Properties predicted by machine learning for known or invented materials (not first-principles results)

ML-r2SCAN+rVV10 with HSE06 band edges gives CuPd (110)/BaO-ended BaSnO3 (001) (cubic perovskite structure) an n-type Schottky barrier of 0.18 eV.
ML-r2SCAN+rVV10 with HSE06 band edges predicts that AgMg (110)/ZnO (10−10) (wurtzite structure) has an n-type Schottky barrier of -0.09 eV.
ML-r2SCAN+rVV10 with HSE06 band edges gives Al (001)/LaInO3 (100) (orthorhombic perovskite structure) an n-type Schottky barrier of 0.76 eV.
ML-r2SCAN+rVV10 with HSE06 band edges predicts that Rh(111) on CeO2(111) (fluorite structure) has an n-type Schottky barrier of 0.90 eV.
ML-r2SCAN+rVV10 with HSE06 band edges predicts that Cu (001)/KBr (110) (rock salt structure) has an n-type Schottky barrier of 2.07 eV.
ML-r2SCAN+rVV10 with HSE06 band edges gives Zr(0001) on ZnTiO3(10−14) (ilmenite structure) an n-type Schottky barrier of 0.87 eV.
ML-r2SCAN+rVV10 with HSE06 band edges predicts that RuAl (110)/YAlO3 (001) (orthorhombic perovskite structure) has an n-type Schottky barrier of 3.47 eV.
ML-r2SCAN+rVV10 with HSE06 band edges predicts that Ag (001)/Li2CO3 (001) (zabuyelite structure) has an n-type Schottky barrier of 3.55 eV.